Estimates, from a fitted model

For each compound: ML-estimated Debye characteristic temperature [K]; ML-estimated shear modulus G [GPa]; ML-estimated linear thermal expansion coefficient [×10⁻⁶ K⁻¹]
Ge6LuNb6: 433, 97, 8.8
orthorhombic Rh3Sb14 (space group Fddd): 227, 35.9, 12.2
Li3Mg2O6Sb: 637, 73, 15.6
Fe5Ir0.85Pt0.15: 371, 76, 9.6
GdGe2Si2: 328, 45.9, 11.6
CsGdO12TiW3: 332, 47.1, 7.9
BrCl8In: 138, 4.57, 33.2
Mg0.92Pb0.08: 313, 19.1, 24.6
CaPdSi3: 383, 40.8, 13.2
B2SnW5: 368, 135, 6.7
LaMg2Fe9: 347, 47.3, 12.2
AlAsSc: 394, 53, 12.6
SmSnTa: 213, 39.7, 10.1
Ni2SiZr: 403, 77, 10.7
Nb2TaTi: 239, 37.9, 8.2
Pr0.96Y0.04: 154, 14.8, 11.6
W4.4Ta0.6SiB2: 434, 174, 6.5
Te2Zn: 210, 21.9, 15.9
MnTa: 392, 119, 7.5
La6CoBi2 (space group P-62m): 159, 19.8, 13.2
NdSb12W4: 253, 51, 10.2
Er2InPd2: 214, 35.1, 13.7
NiSiTa: 412, 113, 8.9
PrRhSi3: 384, 62, 11.3
N2STe2Yb4: 212, 35.9, 11.6
CeP12Rh4: 513, 93, 7.4
cubic Cr0.8Ni0.2 (space group Pm-3n): 525, 97, 10.7
EuAl0.8Co1.2Ge2: 301, 52, 13.6
FePd2Se2: 220, 30.8, 14.9
Ce3La0.97Nd0.03O0.87: 182, 26.4, 11.8
B2Sr3: 213, 13.3, 17.9
Fe3La7: 151, 12.0, 12.9